About these data: all values are estimated by a machine-learned model of the named method and are neither calculated nor measured. Some random noise has been added.

Going by estimated HSE06, the binding energy (drop in energy from two distant neutral defects to one neutral pair) for the Si_Ge substitutional defect in the first coordination shell of an extra vanadium atom between lattice sites in germanium should be about 0.24 eV.
Estimated HSE06 puts the attachment energy (one extra neutral interstitial joining a neutral cluster, positive if bound) for the complex formed when Mn at an interstitial site joins a vacancy decorated with two S on adjacent substitutional sites in Ge (Fd-3m) at 3.07 eV.
Going by estimated HSE06, the neutral-state binding energy for the first-neighbour pair formed by substitutional W on the Ge site and the Fe_i defect in SiGe, ordered as zinc blende (the real alloy is random) should be about 1.7 eV.
Property: defect-defect binding energy; system: the Zn_i defect adjacent to substitutional Sr on the Ge site in Ge (remark: all defects neutral); estimated HSE06 value: 2.79 eV.
The estimated HSE06 result for the interstitial trapping energy of interstitial S added to the In2V cluster in germanium (remark: all defects neutral) is 3.7 eV.
The entry for a complex of the Ni interstitial and an extra Au atom between lattice sites at nearest-neighbour separation in SiGe (F-43m) (remark: all defects neutral) records the estimated HSE06 defect-defect binding energy as 0.8 eV.
Note that the estimated HSE06 binding energy for H substituting for Ge and an interstitial Pt atom in adjacent positions in the SiGe (F-43m) lattice (remark: all defects neutral) is 4.1 eV.
